Note: every value here is a machine-learned estimate of the named method's result; none was calculated or measured. Some random noise has been added.

The neutral-interstitial binding energy obtained with estimated HSE06 for interstitial niobium trapped by a cluster of one Te substituted next to a vacancy in diamond-cubic Ge (Fd-3m) is 2.6 eV.
The table lists the estimated r²SCAN+rVV10 relaxed work of separation (impurity left on the energetically preferred surface) for a film of Na (110) on Ru-ended caesium chloride-type RuSi (111) with a sheet density of 1.1e15 nitrogen atoms per cm² at the interface (remark: this method has passed no lab check, and failed one on pairs that react) as 1.70 J m⁻².
In this work, the E_bind (isolated defects minus complex) for neutral defects for Fe on Si's site next to H on Ge's site in zinc-blende SiGe (F-43m, an ordered alloy) at the estimated HSE06 level is about 2.3 eV.
Turning to the Na (110)/CrB-type TaB (111) boundary decorated with 2.5 atoms of hydrogen per square nanometre (remark: this method has passed no lab check, and failed one on pairs that react), the estimated r²SCAN+rVV10 work of separation amounts to about 1.5 J m⁻².
